Output of a DFT surrogate for known or invented materials (not simulated directly)

Within ML-r2SCAN+rVV10 with HSE06 band edges, a calcium-on-mercury antisite (Ca_Hg) in calcium mercury antimonide Ca3Hg3Sb4 (I-43d, cubic) (in the growth that favours it most) (remark: further charges may be stable) is found to have a defect formation enthalpy with the Fermi energy at midgap of 1.19 eV.
A beryllium substitutional on boron (Be_B) in BN (P63/mmc, hexagonal) was studied in an ML model of the study of a defect (r2SCAN+rVV10, against HSE06's band edges) (remark: further charges may be stable), where its formation energy of the defect with the Fermi level at mid-gap, under growth conditions that favour it equals 1.52 eV.
A praseodymium substitutional on scandium (Pr_Sc) in B3S6Sc (P21/c, monoclinic) (in the growth that favours it most) was studied in ML-r2SCAN+rVV10 with HSE06 band edges (remark: further charges may be stable), where its defect formation enthalpy with the Fermi energy at midgap equals 0.61 eV.
Within an ML model of the study of a defect (r2SCAN, against HSE06's band edges), a rhodium substitutional on germanium (Rh_Ge) in GeN2 (Pa-3, cubic) (remark: further charges may be stable) is found to have a formation energy of the defect with the Fermi level at mid-gap, under growth conditions that favour it of -0.39 eV.
A fluorine substitutional on oxygen (F_O) in strontium magnesium platinum oxide Sr3MgPtO6 (R-3c, rhombohedral) (in the growth that favours it most) was studied in ML-r2SCAN with HSE06 band edges (remark: further charges may be stable), where its defect formation enthalpy with the Fermi energy at midgap equals 2.00 eV.
Within ML-r2SCAN with HSE06 band edges, the silicon vacancy (V_Si) in As2CaCd3P6SiSn3 (P-1, triclinic) (in the growth that favours it most) (remark: further charges may be stable) is found to have a defect formation enthalpy with the Fermi energy at midgap of 1.29 eV.
Interstitial hydrogen (H_i) in sulvanite-type Cu3TaTe4 (in the growth that favours it most) was studied in ML-r2SCAN+rVV10 with HSE06 band edges (remark: further charges may be stable), where its defect formation enthalpy with the Fermi energy at midgap equals 1.79 eV.
Sb on Si's site in Si5O(PO4)6 (R-3) (in the growth that favours it most) was studied in ML-r2SCAN with HSE06 band edges (remark: further charges may be stable), where its defect formation enthalpy with the Fermi energy at midgap equals 1.80 eV.
Within ML-r2SCAN with HSE06 band edges, a selenium-on-aluminum antisite (Se_Al) in Al5As3Se3 (Pmm2, orthorhombic) (in the growth that favours it most) (remark: further charges may be stable) is found to have a defect formation enthalpy with the Fermi energy at midgap of 3.05 eV.
Within ML-r2SCAN with HSE06 band edges, a barium substitutional on copper (Ba_Cu) in Cu2S2SeSi (Imm2, orthorhombic) (in the growth that favours it most) (remark: further charges may be stable) is found to have a defect formation enthalpy with the Fermi energy at midgap of 2.83 eV.
Within ML-r2SCAN with HSE06 band edges, interstitial tantalum (Ta_i) in tantalum palladium selenide Ta2Pd3Se8 (Pbam, orthorhombic) (in the growth that favours it most) (remark: further charges may be stable) is found to have a defect formation enthalpy with the Fermi energy at midgap of 2.71 eV.
Within an ML model of the study of a defect (r2SCAN+rVV10, against HSE06's band edges), Na vacancy in NaCaBr3Cl2 (C2/c) (remark: further charges may be stable) is found to have a formation energy of the defect with the Fermi level at mid-gap, under growth conditions that favour it of 0.67 eV.
Interstitial sodium (Na_i) in antifluorite Mg2Si was studied in an ML model of the study of a defect (r2SCAN, against HSE06's band edges) (remark: further charges may be stable), where its formation energy of the defect with the Fermi level at mid-gap, under growth conditions that favour it equals 0.51 eV.
Within ML-r2SCAN with HSE06 band edges, a phosphorus substitutional on silicon (P_Si) in CaN10Si7 (P2, monoclinic) (in the growth that favours it most) (remark: further charges may be stable) is found to have a defect formation enthalpy with the Fermi energy at midgap of 0.69 eV.
Interstitial oxygen (O_i) in silver vanadium oxide Ag3VO4 (Pnma, orthorhombic) (in the growth that favours it most) was studied in ML-r2SCAN with HSE06 band edges (remark: further charges may be stable), where its defect formation enthalpy with the Fermi energy at midgap equals 1.79 eV.
Y on Al's site in Li5AlO4 (Pbca) (in the growth that favours it most) was studied in ML-r2SCAN with HSE06 band edges (remark: further charges may be stable), where its defect formation enthalpy with the Fermi energy at midgap equals 1.57 eV.
Within ML-r2SCAN+rVV10 with HSE06 band edges, Mn on Sc's site in Mn2Sc2S5 (R3m) (in the growth that favours it most) (remark: further charges may be stable) is found to have a defect formation enthalpy with the Fermi energy at midgap of -0.13 eV.
Within an ML model of the study of a defect (r2SCAN+rVV10, against HSE06's band edges), a fluorine substitutional on oxygen (F_O) in nickel titanium molybdenum oxide NiTiMoO6 (P-1, triclinic) (remark: further charges may be stable) is found to have a formation energy of the defect with the Fermi level at mid-gap, under growth conditions that favour it of -0.55 eV.
A nitrogen substitutional on oxygen (N_O) in barium tin oxide BaSn2O5 (Cmcm, orthorhombic) (in the growth that favours it most) was studied in ML-r2SCAN with HSE06 band edges (remark: further charges may be stable), where its defect formation enthalpy with the Fermi energy at midgap equals 3.03 eV.
Tm on Cu's site in Cu2MoS4 (P-42m) (in the growth that favours it most) was studied in ML-r2SCAN+rVV10 with HSE06 band edges (remark: further charges may be stable), where its defect formation enthalpy with the Fermi energy at midgap equals 3.27 eV.
Within an ML model of the study of a defect (r2SCAN, against HSE06's band edges), interstitial H in Sr3(BO3)2 (R-3c) (remark: further charges may be stable) is found to have a formation energy of the defect with the Fermi level at mid-gap, under growth conditions that favour it of 1.68 eV.
Interstitial Li in Y3Ga5O12 (Ia-3d) was studied in an ML model of the study of a defect (r2SCAN, against HSE06's band edges, with one trapped carrier's self-interaction removed) (remark: further charges may be stable), where its formation energy of the defect with the Fermi level at mid-gap, under growth conditions that favour it equals 0.57 eV.
Interstitial Sc in ScAl3O6 (P-3m1) (in the growth that favours it most) was studied in ML-r2SCAN with HSE06 band edges (remark: further charges may be stable), where its defect formation enthalpy with the Fermi energy at midgap equals -0.12 eV.
Ir on Bi's site in Bi2Se3 (Pnma) (in the growth that favours it most) was studied in ML-r2SCAN+rVV10 with HSE06 band edges (remark: further charges may be stable), where its defect formation enthalpy with the Fermi energy at midgap equals 1.48 eV.